Within ML-DFT (r2SCAN), ScNb2Co5Pt6W2 in Pmmm is found to have a predicted band gap of 0.00 eV. glassy W₂₀.₆Al₁₃.₂O₃₅.₁N₃₁.₁ was studied in ML-r2SCAN+rVV10 (remark: a learned potential made the glass), where its formation energy equals -1.76 eV/atom. Within ML-r2SCAN, quasi-harmonic to first order, Sr₂GeSb₃ in No. 115 is found to have a mean linear thermal expansion at 300 K by r2SCAN of 17.8 10⁻⁶/K. Within ML-r2SCAN and HSE06, Mg₂InBi₃S₈ in No. 166 is found to have a static permittivity of 24.1. Within ML-DFT (r2SCAN), Ti₃Sb on top of AlSb(110) is found to have an interface energy of 0.59 J/m². Within ML-r2SCAN with HSE06's shift, amorphous Sr56Al44 oxynitride with 17% N (remark: a learned potential made the glass; this method failed a lab check) is found to have a predicted Tauc gap of 3.63 eV. Within ML-DFT (r2SCAN), a crystalline Nb₃HfN₄/a-HfO₂ stack, with 7 interfacial O atoms per nm² (remark: a learned potential made the glass) is found to have a unrelaxed work of separation of 4.37 J/m². Within ML-r2SCAN+rVV10, the tetragonal PrOBr(001)/cubic Au(100) interface (remark: this method failed a lab check) is found to have a work of separation of 0.50 J/m².